ML estimates for known or invented materials

monoclinic Al1 Cd1 S1 Sb1 (No. 9) by ML-r²SCAN+rVV10, without spin-orbit coupling, averaged at 300 K, over all directions -> direction-averaged hole mass 0.46 mₑ
monoclinic Mg3 Sb6 Si1 Sn1 Zn2 (No. 15) by ML-HSEsol -> predicted energy gap 0.61 eV
Te-Ag-Sb-Ge glass (29 at.% Ag, 22 at.% Sb and 16 at.% Ge, balance Te) by ML-r2SCAN (remark: a learned potential made the glass) -> static dielectric constant ε_0 33.1
silicon boron aluminum barium oxide glass (B/(Si+B+Al+Ba) = 0.27, Al/(Si+B+Al+Ba) = 0.21, Ba/(Si+B+Al+Ba) = 0.2) by ML-r²SCAN with HSE06's shift (remark: a learned potential made the glass; this method failed a lab check) -> predicted E_Tauc 6.53 eV
cubic cesium potassium antimonide (No. 225), Nd atom occupying a K lattice site by ML-HSE06 (remark: further charges may be stable; 4f levels left out) -> (+1/0) CTL above the VBM 1.65 eV
trigonal calcium hydrosulfide (No. 164) by ML-r2SCAN -> m_h* 1.22 mₑ
largely disordered Y3Mo on amorphous Al2O3 with 7 O/nm² between them by ML-r2SCAN (remark: a learned potential made the glass) -> unrelaxed W_sep 3.11 J/m²
monoclinic ordered In0.75Al0.25N (No. 8), H interstitial by ML-HSE06 (remark: further charges may be stable) -> (+1/0) CTL above the VBM 1.39 eV
ErSb(100) (Fm-3m) on a Nb2Se(001) (C2/m) substrate by ML-r²SCAN+rVV10 (remark: this method failed a lab check) -> W_sep 0.93 J/m²
Zr6Nb9Mo10C5 (Ia-3) by ML-PBEsol -> predicted energy gap 0.00 eV
Sc2Pt/InP(110) stack by ML-r²SCAN with HSE06 band edges (remark: this method failed a lab check) -> φ_Bn 0.19 eV
rhombohedral K4 Pb6 Sb10 Zn7 (No. 161), temperature: 300 by ML-r2SCAN -> isotopically pure average lattice thermal conductivity at 300 K (r2SCAN, BTE) 0.52 W/(m K)
orthorhombic Hf1 Mo1 O8 Rb2 Si1(001) slab (No. 73), from the bulk band edges by ML-r2SCAN -> valence band maximum below the vacuum level 6.57 eV
amorphous Ba36Hf33Al17Nb14 oxide by ML-r²SCAN with HSE06's shift (remark: a learned potential made the glass; this method failed a lab check) -> predicted E_Tauc 4.88 eV
Re(0001)–Mg-ended KMgF3(001) interface by ML-r²SCAN+rVV10 with HSE06 band edges -> φ_Bn 4.68 eV
NaBeAs (P4/nmm) by ML-r2SCAN -> clamped-ion dielectric permittivity ε(∞) 7.15